amorphous Sc$_{0.1}$Si$_{0.21}$As$_{0.42}$Se$_{0.27}$
functional: ML-r2SCAN with HSE06's shift
remark: a learned potential made the glass; this method failed a lab check
estimated optical gap E$_{opt}$ from Tauc extrapolation: 1.6 eV